Neural-network predictions (not simulated directly)

Calculations on amorphous In83Mo17 oxynitride with 9% N with ML-r2SCAN (remark: a learned potential made the glass) yield a static dielectric constant of 18.4.